* a-Ga₁₆Ge₄₇Te₁₈Se₁₉: an ML model of a learned potential mass density 4.96 g/cm3
* a-Ga₃₅As₁₀Sb₁₈Te₂₈Se₉: an ML model of a learned potential mass density 5.28 g/cm3
* a-Ga₆₈Se₆S₂₆: an ML model of a learned potential mass density 4.27 g/cm3
* amorphous 72.6SiO₂·23.6La₂O₃·3.8Ta₂O₅: an ML model of a learned potential mass density 4.25 g/cm3
* a-Ge₂₀Si₁₉Sb₁₉Se₄₂: an ML model of a learned potential mass density 4.26 g/cm3
* amorphous 86.6SiO₂·10.3MgO·3.1Al₂O₃: an ML model of a learned potential mass density 2.25 g/cm3
* amorphous Si62La38 oxide: an ML model of a learned potential mass density 3.95 g/cm3
* amorphous 47.1La₂O₃·45.6SiO₂·7.4SrO: an ML model of a learned potential mass density 5.21 g/cm3
* amorphous Al62S38 oxynitride with 20% N: an ML model of a learned potential mass density 3.01 g/cm3
* amorphous 26.6Sc₂O₃·43SrO·30.4SiO₂: an ML model of a learned potential mass density 3.76 g/cm3
* amorphous Si71Sc22Ta7 oxynitride with 27% N: an ML model of a learned potential mass density 3.21 g/cm3
* a-Sb₇Te₉S₈₄: an ML model of a learned potential mass density 2.78 g/cm3
* amorphous Si50Sc28Ta22 oxide: an ML model of a learned potential mass density 3.83 g/cm3
* amorphous Al52Ni48 oxide: an ML model of a learned potential mass density 3.40 g/cm3
* a-Ge₄₇Sb₁₈S₃₅: an ML model of a learned potential mass density 4.31 g/cm3
* a-Ge₄₀Sb₅Te₂₃Se₃₂: an ML model of a learned potential mass density 4.99 g/cm3
* amorphous As30Ge9Si11Se50: an ML model of a learned potential mass density 3.90 g/cm3
* a-Ge₁₇Si₁₀Te₇₃: an ML model of a learned potential mass density 5.02 g/cm3
* amorphous 78SiO₂·13Al₂O₃·9TiO₂: an ML model of a learned potential mass density 2.31 g/cm3
* amorphous 37.6Y₂O₃·34MgO·24.1TeO₂·4.3Ta₂O₅: an ML model of a learned potential mass density 5.02 g/cm3
* a-As₁₆Te₄₆Se₃₈: an ML model of a learned potential mass density 5.04 g/cm3
* amorphous Se53Sr43Mg4 oxynitride with 12% N: an ML model of a learned potential mass density 4.07 g/cm3
* a-Ge₃₁Si₄₉Se₂₀: an ML model of a learned potential mass density 4.00 g/cm3
* amorphous 63SiO₂·26Al₂O₃·11Sc₂O₃: an ML model of a learned potential mass density 2.64 g/cm3
* a-Mg₀.₅₄Si₀.₄₆O₁.₃₃₂N₀.₀₈₅: an ML model of a learned potential mass density 2.70 g/cm3
* a-Si₀.₇₈Al₀.₁₉Y₀.₀₃O₁.₇₂₅N₀.₁₁: an ML model of a learned potential mass density 2.41 g/cm3
* a-Ge₈₁As₁₉: an ML model of a learned potential mass density 4.90 g/cm3
* a-Ge₄Si₁₀As₁₈S₆₈: an ML model of a learned potential mass density 2.31 g/cm3
* a-Ge₃₃Si₉Te₅₈: an ML model of a learned potential mass density 5.06 g/cm3
* a-Si₆As₇Sb₆Te₈₁: an ML model of a learned potential mass density 5.56 g/cm3
* amorphous 77TeO₂·23MgO: an ML model of a learned potential mass density 4.50 g/cm3
* amorphous 36.9La₂O₃·39.7SiO₂·18.4MgO·5Ta₂O₅: an ML model of a learned potential mass density 5.27 g/cm3